{"formula": "Ba2SiO4", "sg": "Pnma", "case": "Ca on Si's site", "xc": "ML-HSE06", "remark": "further charges may be stable", "transition level ε(0/1−) measured from the VBM [eV]": 1.59}
{"formula": "Ti4IrCu", "sg": "Cmmm", "xc": "ML-r²SCAN", "plasma frequency ωp [eV]": 3.29}
{"formula": "AgSiNbO5", "sg": "C2/c", "xc": "ML-r²SCAN", "mh* [m0]": 6.3}
{"formula": "GaP", "sg": "P63mc", "case": "(10-10) surface", "xc": "ML-r²SCAN", "E_vac − E_VBM [eV]": 5.42}
{"formula": "Ca2Cd2Ge3Pd3O16", "sg": "R-3m", "xc": "ML-r²SCAN", "r2SCAN-calculated ε_inf": 5.73}
{"formula": "SnPb3I2Br2F4", "sg": "P1", "case": "(111) surface", "xc": "ML-r²SCAN+rVV10", "E_vac − E_VBM [eV]": 6.25}
{"formula": "HfW2(100)/MoB(001) stack, fit 2", "xc": "ML-r²SCAN+rVV10", "remark": "this method failed a lab check", "ideal work of separation [J/m²]": 5.23}
{"formula": "barium digermanide (131) surface", "sg": "Cmmm", "xc": "ML-r²SCAN", "surface energy [J/m²]": 0.48}